Crystal, Space group, Theory, Refractive index in the long-wavelength limit
SnPbLi₂Br₆, R3, ML-r2SCAN shifted to the HSE06 gap with spin–orbit coupling, 2.14
BiAsS₃, P2₁/m, ML-r2SCAN shifted to the HSE06 gap with spin–orbit coupling, 3.77